Machine-learning estimates, not calculations

{"formula": "hexagonal Zn(0001) on a cubic PtSn2(111) substrate", "xc": "ML-r2SCAN+rVV10", "work of separation (WoS) [J m-2]": 1.1}
{"formula": "I41/amd WB(112) on I4/mcm Zr2Ni(101)", "xc": "ML-r2SCAN+rVV10", "work of separation (WoS) [J m-2]": 4.29}
{"formula": "L12 VIr3(100) on a cubic LaRu2(111) substrate", "xc": "ML-r2SCAN+rVV10", "work of separation (WoS) [J m-2]": 3.65}
{"formula": "tetragonal Ba4Sb2O(001) on an orthorhombic GeAsSe(001) substrate", "xc": "ML-r2SCAN+rVV10", "work of separation (WoS) [J m-2]": 0.51}
{"formula": "cubic YMg(110) on a pyrite-type RuTe2(100) substrate", "xc": "ML-r2SCAN+rVV10", "remark": "this method failed a lab check: work of separation", "work of separation (WoS) [J m-2]": 2.31}
{"formula": "tetragonal InBi(001) on a monoclinic Pd7Se2(10-1) substrate", "xc": "ML-r2SCAN+rVV10", "work of separation (WoS) [J m-2]": 1.72}
{"formula": "orthorhombic GaO2H(100) on an orthorhombic Al4CO4(010) substrate", "xc": "ML-r2SCAN+rVV10", "work of separation (WoS) [J m-2]": 1.09}
{"formula": "InSe(0001) (P63/mmc) on an orthorhombic Cs2S3(110) substrate", "xc": "ML-r2SCAN+rVV10", "work of separation (WoS) [J m-2]": 0.21}
{"formula": "Fddd TiGe2(010) on Fm-3m NiSi2(111)", "xc": "ML-r2SCAN+rVV10", "work of separation (WoS) [J m-2]": 1.76}
{"formula": "Fm-3m PbS(110) on P63/mmc LiO(11-20)", "xc": "ML-r2SCAN+rVV10", "work of separation (WoS) [J m-2]": 0.76}
{"formula": "hexagonal Dy(0001) on a bcc Ta(111) substrate", "xc": "ML-r2SCAN+rVV10", "work of separation (WoS) [J m-2]": 3.45}
{"formula": "cubic K2O(111) on a trigonal Ag2BaS2(10-11) substrate", "xc": "ML-r2SCAN+rVV10", "work of separation (WoS) [J m-2]": 0.63}
{"formula": "orthorhombic Pd3S(001) on a tetragonal Rb2CaH4(001) substrate", "xc": "ML-r2SCAN+rVV10", "remark": "this method failed a lab check: work of separation", "work of separation (WoS) [J m-2]": 1.35}
{"formula": "zircon-type ZrSiO4(110) on a rhombohedral CuGaO2(01-12) substrate", "xc": "ML-r2SCAN+rVV10", "work of separation (WoS) [J m-2]": 0.91}
{"formula": "tetragonal FeNi(100) on a cubic Si(100) substrate", "xc": "ML-r2SCAN+rVV10", "remark": "this method failed a lab check: work of separation", "work of separation (WoS) [J m-2]": 3.68}
{"formula": "I4/mmm NbPd3(112) on Im-3m W(110)", "xc": "ML-r2SCAN+rVV10", "work of separation (WoS) [J m-2]": 4.69}